C6H18Mn2O16 (space group P-1), neutral H vacancy, H-rich by ML-r2SCAN+U => E_f 1.7 eV
Ta3V16P2C10 (space group I4_132), neutral P vacancy, P-rich by ML-LDA => E_f 3.3 eV
Li2CuGaF7 (space group C2/c), neutral F vacancy, F-rich by ML-r²SCAN => E_f 4.1 eV
BeGeN2 (space group Pna2_1), neutral N vacancy, N-rich by ML-r2SCANh => E_f 4.1 eV
Sr3SnSeS3 (space group Cm), neutral Se vacancy, Se-rich by ML-r²SCAN => E_f 3.8 eV
Ca3Sn2As2S2 (space group P-3m1), neutral S vacancy, S-rich by ML-r2SCAN+rVV10 => E_f 4.8 eV
Sc3SnS6 (space group R-3), neutral S vacancy, S-rich by ML-r2SCAN+rVV10 => E_f 2.2 eV
Sr9Sc4Nb2Ir9O36 (space group P-1), neutral O vacancy, O-rich by ML-r2SCAN+U => E_f 3.6 eV
HfC (space group Fm-3m), neutral C vacancy, C-rich by ML-r²SCAN => E_f 1.6 eV
GeMo2N4 (space group Aea2), neutral Ge vacancy, Ge-rich by ML-r²SCAN => E_f 1.6 eV
HgGa4As4Se (space group R3m), neutral Se vacancy, Se-rich by ML-r2SCAN+rVV10 => E_f 1.5 eV
MoCr2MgAl2 (space group P4mm), neutral Cr vacancy, Cr-rich by ML-r²SCAN => E_f 1.5 eV